Crystal  Symmetry  Method  Mean electron mass [electron masses]
Br1 F4 Ga1 Zn1  No. 12  ML-r2SCAN+U+rVV10  0.4
Br8 Cd1 Sr3  No. 166  ML-r2SCAN+rVV10  0.5
Cd1 Cl3 I2  No. 2  ML-r2SCAN+rVV10  1.8
O6 S1 Y2  No. 121  ML-r2SCAN meta-GGA  1.2